Estimates, from a fitted model

For each compound: ML-estimated shear modulus [GPa]; ML-estimated volume per atom [Å^3]
PbS2 = 24.9, 23.6
C6F23 = 4.69, 13.38
cubic intermetallic Mo0.95W0.05 (space group Pm-3n, cubic) = 127, 15.58
Al2Ga6O24Sr3Tb6 = 63, 13.21
BaO7Si2Sr2 = 43.4, 14.68
Ba0.42Ni4Sb6.8Sn5.2 = 45.5, 22.7
orthorhombic AlSeSi (space group Cmcm, orthorhombic) = 22.7, 23.1
C2Ru5 = 118, 11.40
Ta4C2.412Co0.268 = 147, 12.90
ytterbium nickel germanide YbNi4Ge2 = 51, 13.78
CS = 2.69, 24.1
gadolinium cobalt gold fluoride Gd2Co3Au3F24 = 14.9, 14.68
intermetallic Mg0.5Sc0.5Zn2 = 48.0, 16.93
hafnium arsenide Hf3As2 = 68, 19.20
titanium ruthenium oxide TiRu7O16 = 91, 10.48
barium thallium oxide BaTl2O4 = 35.7, 15.74
ScAs3 = 42.7, 19.45
F7GdNa3OY = 34.3, 13.43
tetragonal niobium vanadium chromium oxide NbVCr2O8 (space group P42/mnm, tetragonal) = 93, 10.82
BiGeH7 = 9.8, 13.00
VF1.25Cl3.75 = 5.9, 23.8
Rb0.98Cs0.02 = 0.74, 90.9
orthorhombic ytterbium aluminum nitride YbAlN (space group Cmcm, orthorhombic) = 73, 15.18
intermetallic MnFeW = 111, 12.82
CaGeN2 = 64, 13.22
Ca0.99Mn0.01O2H2 = 20.9, 10.84
AlZn4.77Sn0.23O7 = 52, 11.50
barium samarium aluminum oxide BaSm2Al2O7 = 99, 12.22
titanium manganese aluminum oxide Ti3Mn3Al2O12 = 80, 10.56
tetragonal sodium hexafluorogallate (space group I41/a, tetragonal) = 23.8, 12.51
rubidium chromium oxide RbCrO2 = 68, 13.10
Li2Sm4O7 = 63, 13.08